Machine-learning estimates, not calculations

ML-predicted HSE06 hybrid DFT gives the germanium–fluorine complex (Ge$_{\mathrm{B}}$–F$_{\mathrm{N}}$) in h-BN a binding energy (isolated defects minus complex) for neutral defects of 3.36 eV.

estimated r2SCAN meta-GGA gives cobalt hopping between interstitial positions in polar orthorhombic HfO$_2$ (q = +2) a migration barrier of 2.74 eV.

estimated HSE06 hybrid DFT gives the chlorine–niobium complex (Cl$_{\mathrm{i}}$–Nb$_{\mathrm{Y}}$) in cubic Y$_2$O$_3$ (remark: shallow levels aren't counted) a (+/0) thermodynamic transition level above the valence band edge of 3.76 eV.

ML-r2SCAN meta-GGA predicts that Ti migration by the interstitial mechanism in SiC in F-43m (3C, charge +2) has a migration barrier of 2.25 eV.

ML-HSE06 hybrid DFT gives the tantalum–sodium complex (Ta$_{\mathrm{Mo}}$–Na$_{\mathrm{Mo}}$) in 2H-MoS$_2$ in P6$_3$/mmc a binding energy (isolated defects minus complex) for Na$_{\mathrm{Mo}}$[2−] + Ta$_{\mathrm{Mo}}$[−] → (Na$_{\mathrm{Mo}}$–Ta$_{\mathrm{Mo}}$)[3−] of -0.65 eV.

ML-predicted r2SCAN meta-GGA gives the copper–vacancy pair moving on the tin sublattice in rutile SnO$_2$ (q = -6) a migration barrier of 1.87 eV.

surrogate HSE06 hybrid DFT gives the fluorine interstitial neighboring substitutional vanadium on the silicon site in zinc-blende Si$_{0.5}$Ge$_{0.5}$ (ordered mixed crystal) a binding energy (isolated defects minus complex) for vanadium$_{\mathrm{Si}}$[0] + F$_{\mathrm{i}}$[−] → (vanadium$_{\mathrm{Si}}$–F$_{\mathrm{i}}$)[−] of 0.41 eV.

estimated r2SCAN meta-GGA predicts that zinc hopping between interstitial positions in monoclinic ZrO$_2$ (q = +2) has a migration barrier of 2.22 eV.

estimated HSE06 hybrid DFT gives the copper–sulfur complex (Cu$_{\mathrm{i}}$–S$_{\mathrm{C}}$) in diamond (C) a binding energy (isolated defects minus complex) for Fermi level at the valence band maximum of -2.4 eV.

estimated HSE06 hybrid DFT gives the antimony–phosphorus complex (Sb$_{\mathrm{Si}}$–P$_{\mathrm{O}}$) in α-quartz SiO$_2$ (remark: shallow levels aren't counted) a (+/0) thermodynamic transition level above the valence band edge of 2.48 eV.

ML-estimated r2SCAN meta-GGA gives rhenium hopping between interstitial positions in zinc-blende ZnS (q = +1) a migration barrier of 1.21 eV.

surrogate HSE06 hybrid DFT gives Ba on Be's site next to Li on Be's site in wurtzite BeO in P63mc a binding energy (isolated defects minus complex) for neutral defects of 1.55 eV.